According to ML-r2SCAN+rVV10, Sr3GeCl4 (space group P-1) has a universal anisotropy index of 1.2.
At the ML-DFT-r2SCAN level, Sr$_{2}$B$_{2}$O$_{5}$ (strontium pyroborate) (space group P4/nmm) shows a distance to the next valence band of 0.03 eV.
At the ML-DFT-r2SCAN level, intermetallic NiIr$_{2}$Co$_{8}$ (space group Immm) shows a states at Fermi level of 0.8 per eV per atom.
According to ML-r2SCAN+U shifted to the HSE06 gap, Na$_{2}$CuGeO$_{4}$ (space group Pc) has an efficiency of an ideal solar cell 0.5 μm thick by direct absorption of 0 %.
At the ML-r2SCAN+rVV10 level, C10H10F2N2O4 (space group P21) shows a predicted least direct gap slope with log volume of 0.9 eV.
At the ML-r2SCAN+rVV10 level, Ag$_{2}$MgSnTe$_{2}$S$_{2}$ (space group P3m1) shows a vibrational free energy (200 K) of -10 meV/atom.
According to ML-r2SCAN+U, Cs2Cu3O4 (space group R-3m) has a lead of parallel spins over the best other order of -9 meV per magnetic atom.
At the ML-DFT-r2SCAN level, the cesium thallium fluoride CsTlF$_{4}$ (space group P3$_{1}$21) shows a r2SCAN gap without the coupling of 3.3 eV.
According to ML-DFT-r2SCAN, the strontium tin oxide Sr$_{3}$SnO$_{4}$ (space group Pa-3) has a volume of 18 Å³/atom.
According to ML-DFT-r2SCAN, BiSc2WPt8 (space group Cmmm) has an absorption of a small sphere in water (400 to 700 nm) of 10 μm²/μm³.
At the ML-DFT-r2SCAN level, SiAlS$_{2}$ (space group R-3m) shows a mean sound speed of 3.7 km/s.
According to ML-DFT-r2SCAN, Fe2Ge2O7 (space group P41212) (at 300 K) has an isochoric heat capacity of 2.5 MJ/(m³ K).
At the ML-r2SCAN + spin-orbit coupling level, the dysprosium cadmium sulfide Dy$_{2}$CdS$_{4}$ (space group P2/m) shows a conduction spin splitting of 0 meV.
According to ML-r2SCAN+rVV10, K2Ra12Sn3Te18 (space group P4/mmm) has a vibrational free energy (50 K) of 12 meV/atom.
According to ML-DFT-r2SCAN, La2Ir4ZnGe3 (space group C2) has a cohesive energy with spin-orbit coupling of 5.4 eV/atom.
According to ML-DFT-r2SCAN, intermetallic Yb$_{2}$Mg$_{9}$Ga$_{15}$Co$_{4}$ (space group P4/mmm) has a largest atomic moment of 0.6 μB.
At the ML-DFT-r2SCAN level, HoNi5Pt3 (space group Pnma) shows a states at Fermi level of 0.8 per eV per atom.
According to ML-DFT-r2SCAN, the calcium aluminum arsenide Ca$_{3}$Al$_{2}$As$_{4}$ (space group C2/c) has a highest phonon frequency of 395 cm-1.
According to ML-r2SCAN+rVV10, Ba$_{3}$Ra$_{6}$Te$_{4}$Se$_{3}$O$_{2}$ (space group P-1) (temperature: 300 K) has a median lifetime (heat carriers) of 11 ps.
At the ML-DFT-r2SCAN level, the lanthanum iridium telluride La$_{7}$Ir$_{2}$Te$_{2}$ (space group Imm2) shows a reflectance (dip in reflectance) of 34 %.
According to ML-DFT-r2SCAN, the lutetium molybdenum fluoride LuMoF$_{3}$ (space group C2/m) has a density of 7.1 g/cm³.
At the ML-DFT-r2SCAN level, intermetallic ZrInAl$_{2}$ (space group I4/mmm) shows an elastic constant (C66) of 120 GPa.
At the ML-DFT-r2SCAN level, MnZn$_{2}$Ni$_{3}$Pd$_{3}$Pt$_{3}$ (space group P4/mmm) shows a reflectance (550 nm) of 62 %.
According to ML-r2SCAN+rVV10 with HSE06 band edges, Ag on the Ca site in calcium silver yttrium selenide CaAgYSe$_{3}$ (space group P2$_{1}$/m) (remark: further charges may be stable) has a transition level below conduction band (0/-1) of 1.5 eV.